Machine-learning estimates, not calculations

I4/mcm Ir3Si(101) on Pn-3m SiC2N4(111) by ML-r²SCAN+rVV10 (remark: this method failed a lab check: work of separation) -> interface separation energy 1.41 J m-2
cubic SrO(100) covered by L12 ThRh₃(100) by ML-r²SCAN+rVV10 (remark: this method failed a lab check: work of separation) -> interface separation energy 1.47 J m-2
B2 HoRh(110) covered by Chevrel-phase Mo₃Te₄(101̄1) by ML-r²SCAN+rVV10 -> interface separation energy 1.87 J m-2
cubic LiCl(100) covered by tetragonal BiOCl(001) by ML-r²SCAN+rVV10 -> interface separation energy 0.19 J m-2
tetragonal Ni₂B(101) covered by orthorhombic FeAl₆(001) by ML-r²SCAN+rVV10 -> interface separation energy 4.06 J m-2
rhombohedral LiCoO₂(0001) covered by fcc Pd(100) by ML-r²SCAN+rVV10 (remark: this method failed a lab check: work of separation) -> interface separation energy 1.09 J m-2
orthorhombic RbO(001) covered by hexagonal MoS₂(0001) by ML-r²SCAN+rVV10 -> interface separation energy 0.33 J m-2
zircon-type CaCrO₄(101) covered by cubic ScAl₃(110) by ML-r²SCAN+rVV10 (remark: this method failed a lab check: work of separation) -> interface separation energy 2.14 J m-2
I-42d AgGaTe2(110) on Fm-3m RbI(110) by ML-r²SCAN+rVV10 -> interface separation energy 0.23 J m-2
P63/mmc V2AlC(0001) on Cmcm Zr3AlN(001) by ML-r²SCAN+rVV10 -> interface separation energy 3.88 J m-2
orthorhombic FeP₂(010) covered by tetragonal Ti₄O₅(001) by ML-r²SCAN+rVV10 (remark: this method failed a lab check: work of separation) -> interface separation energy 2.06 J m-2
AuCu3-type TmIn₃(100) covered by cubic Sc₃InN(110) by ML-r²SCAN+rVV10 -> interface separation energy 2.14 J m-2
Fd-3m Bi2Ru2O7(111) on Pnnm Pd2B(110) by ML-r²SCAN+rVV10 -> interface separation energy 1.29 J m-2
tetragonal CuGaTe₂(110) covered by cubic TbHg(110) by ML-r²SCAN+rVV10 (remark: this method failed a lab check: work of separation) -> interface separation energy 1.51 J m-2
tetragonal Ta₂Ni(101) covered by tetragonal Ta₅Si₃(211) by ML-r²SCAN+rVV10 -> interface separation energy 4.62 J m-2
Fm-3m HfB12(110) on P63/mmc AlTi4N3(0001) by ML-r²SCAN+rVV10 -> interface separation energy 5.58 J m-2